Wherever a method is named below, the value is a machine-learned estimate of what it would give, not a calculation or measurement. Some random noise has been added.

ML-estimated r2SCAN predicts the interfacial segregation energy for Zn on a host lattice site at an interface site in the PtIn2/Si(111) stack (remark: an idealized interface) to be -2.2 eV.
Q: What is the ML-estimated HSE06 defect-pair binding energy for a single Si atom replacing O adjacent to substitutional Se on the O site in Sc2O3 (Ia-3) (remark: all defects neutral)? A: -0.1 eV.
Result for the 1NN complex of a single S interstitial with interstitial N in Ge, ML-estimated HSE06 level, neutral binding energy (referenced to the two isolated neutral defects, positive if pairing is favoured): 2.2 eV.
Turning to a single Zn atom replacing Si at the interface of Si(110) with an overlayer of CaGe (remark: an idealized interface), the ML-estimated r2SCAN segregation energy (best interface site versus semiconductor bulk, negative values favour pile-up) amounts to -1.5 eV.
What does ML-estimated HSE06 give for the interstitial detachment energy (cost of moving the added interstitial far from the cluster, all species neutral) of the defect in germanium made by adding interstitial F to a cluster of two In substituted next to a vacancy? 1.98 eV.
[ML-estimated r2SCAN] The segregation energy (minimum dopant energy over interface sites minus its energy within the semiconductor) for the HfN/Ge(110) interface with a single Zn atom replacing Ge (remark: an idealized interface) is -0.2 eV.
The entry for silicon containing a single Ag interstitial and one Fe atom in place of a host Si atom as nearest neighbours records the ML-estimated HSE06 pair binding energy (neutral charge states, negative if unbound) as 2.51 eV.
With exchange and correlation described by ML-estimated HSE06, the neutral binding energy (referenced to the two isolated neutral defects, positive if pairing is favoured) for the nearest-neighbour configuration of one Ag atom adsorbed on the sheet and a single Cr atom replacing W in monolayer WS2 is 1.2 eV.
[ML-estimated r2SCAN] The interfacial work of separation for the Ir(111)/CaWO4(001) (scheelite structure) stack with 6.1 atoms/nm² of Mg between the layers (remark: not checked against measurements) is 0.97 J/m².
For the CuPd(110)-on-bixbyite-type In2O3(110) interface carrying 11.0 C atoms per square nanometre (remark: not checked against measurements), we find the ML-estimated r2SCAN relaxed work of adhesion to be 0.8 J/m2.
Here the work of adhesion (energy per area to part the interface into relaxed surfaces, leaving the impurity where the energy is lower) for a film of Os(0001) on C-ended WC(0001) (tungsten carbide structure) with 4.6 atoms/nm² of N at the interface (remark: not checked against measurements) is given by ML-estimated r2SCAN as 4.4 J/m2.
In this work, the interfacial dopant segregation energy for Sn on the Ge sublattice sitting between the Pd2Si film and the Ge(111) surface (remark: an idealized interface) at the ML-estimated r2SCAN level is -0.3 eV.
ML-estimated HSE06 puts the total cluster binding energy for a dopant-vacancy complex of composition Al2GeV in Si (remark: all defects neutral) at 3.2 eV.
Next is an interstitial N atom in the first coordination shell of N occupying one Si site in SiGe, where ML-estimated HSE06 puts the pair binding energy (neutral charge states, negative if unbound) at about 1.4 eV.
In ML-estimated r2SCAN, the segregation energy (minimum dopant energy over interface sites minus its energy within the semiconductor) associated with C on the Si sublattice at an interface site in the K/Si(111) stack (remark: an idealized interface) is -0.9 eV.
We report the ML-estimated HSE06 trapping energy (energy released when the neutral cluster binds one more neutral interstitial) for interstitial H held at a vacancy with one Se on neighbouring lattice sites in Ge as 1.9 eV.
